Predictions of a model fitted to DFT for materials that may not exist (not first-principles results):

ML-r2SCAN+U predicts that CuPbO2 (R-3m) has a predicted smallest valence-to-conduction band separation at the same k-point of 1.54 eV.
ML-HSE06 hybrid DFT gives Li₂ZnF₄ (Fd-3m, No. 227) a predicted smallest valence-to-conduction band separation at the same k-point of 7.83 eV.
ML-r2SCAN meta-GGA gives LaCrF₇ (P2₁/c, No. 14) a predicted smallest valence-to-conduction band separation at the same k-point of 0.90 eV.
ML-HSE06 hybrid DFT gives ZnIn₄P₄S (R3m, No. 160) a predicted smallest valence-to-conduction band separation at the same k-point of 1.43 eV.
ML-r2SCAN+rVV10 gives Ba₃Sr₃Sb₂N₂ (R-3, No. 148) a predicted smallest valence-to-conduction band separation at the same k-point of 1.01 eV.
ML-r2SCAN+rVV10 predicts that C₆H₄Cl₂O₇U (P2₁2₁2₁, No. 19) has a predicted smallest valence-to-conduction band separation at the same k-point of 2.46 eV.
ML-r2SCAN meta-GGA gives Cs₄USi₂MoN₈ (F-43m, No. 216) a predicted smallest valence-to-conduction band separation at the same k-point of 1.42 eV.
ML-HSE06 hybrid DFT gives Ba8AsP3Cl4 (R-3m) a predicted smallest valence-to-conduction band separation at the same k-point of 1.67 eV.
ML-HSE06 hybrid DFT gives RbKCo₂H₈ (R-3, No. 148) a predicted smallest valence-to-conduction band separation at the same k-point of 4.22 eV.
ML-r2SCAN+rVV10 predicts that C₃₅H₃₃NO₄S (P1, No. 1) has a predicted smallest valence-to-conduction band separation at the same k-point of 2.96 eV.
ML-r2SCAN meta-GGA gives Bi5Ru2O12 (C2/m) a predicted smallest valence-to-conduction band separation at the same k-point of 0.56 eV.
ML-HSE06 hybrid DFT predicts that β-zirconium diiodide has a predicted smallest valence-to-conduction band separation at the same k-point of 0.77 eV.
ML-HSE06 hybrid DFT predicts that Rb₂BaBr₄ (P2₁, No. 4) has a predicted smallest valence-to-conduction band separation at the same k-point of 5.56 eV.
ML-HSE06 hybrid DFT predicts that K₆FeSb₅S₁₂ (P2₁, No. 4) has a predicted smallest valence-to-conduction band separation at the same k-point of 2.14 eV.
ML-HSE06 hybrid DFT gives K₂PdFe(CN)₆ (Fm-3m, No. 225) a predicted smallest valence-to-conduction band separation at the same k-point of 4.99 eV.
ML-HSE06 hybrid DFT gives CsHgInSe₃ (Cmcm, No. 63) a predicted smallest valence-to-conduction band separation at the same k-point of 1.69 eV.